{"compound": "As2O17Sc4Sn2Ti2", "space_group": "P6_322", "method": "ML-HSE06 hybrid DFT", "predicted electronic band gap [eV]": 3.18}
{"compound": "TlSbS2", "space_group": "R-3", "method": "ML-HSE06 hybrid DFT", "predicted electronic band gap [eV]": 1.73}
{"compound": "Cs16TiSi7Se8S16", "space_group": "Cm", "method": "ML-DD-r2SCANH with spin-orbit coupling", "predicted electronic band gap [eV]": 4.26}
{"compound": "Mg7MnSn8Sr3", "space_group": "C2/m", "method": "ML-HSE06 hybrid DFT", "predicted electronic band gap [eV]": 0.00}
{"compound": "H2I2SnTl2", "space_group": "I4/mmm", "method": "ML-HSE06 with spin-orbit coupling", "predicted electronic band gap [eV]": 1.13}
{"compound": "AcMoAs3", "space_group": "P41", "method": "an ML model of an optimally tuned hybrid with spin-orbit coupling", "predicted electronic band gap [eV]": 0.33}
{"compound": "Ca10F2O24P5V", "space_group": "Pm", "method": "ML-HSE06 hybrid DFT", "predicted electronic band gap [eV]": 5.49}
{"compound": "CoO4PdSr2", "space_group": "Pmc2_1", "method": "ML-HSE06 hybrid DFT", "predicted electronic band gap [eV]": 1.86}
{"compound": "PuB6O12", "space_group": "R-3", "method": "ML-HSE06 hybrid DFT", "predicted electronic band gap [eV]": 2.87}
{"compound": "CdHgS3Zn", "space_group": "C2", "method": "ML-HSE06 hybrid DFT", "predicted electronic band gap [eV]": 1.83}
{"compound": "CsK2AlBi2Se6", "space_group": "Pbam", "method": "ML-HSE06 hybrid DFT", "predicted electronic band gap [eV]": 2.12}
{"compound": "Ba5In3HfNb3O18", "space_group": "P3m1", "method": "ML-G0W0 with spin-orbit coupling", "predicted electronic band gap [eV]": 3.75}
{"compound": "BeZn2Hg3Se6", "space_group": "P-6", "method": "ML-QSGW", "predicted electronic band gap [eV]": 1.62}
{"compound": "C18H17F3I2", "space_group": "I-4", "method": "ML-HSE06 hybrid DFT", "predicted electronic band gap [eV]": 4.64}
{"compound": "F42P6PbSe12Si", "space_group": "Fddd", "method": "ML-HSE06 hybrid DFT", "predicted electronic band gap [eV]": 3.83}
{"compound": "As3Cr4In8Li3P6Te6", "space_group": "I-4m2", "method": "ML-HSE06 hybrid DFT", "predicted electronic band gap [eV]": 0.06}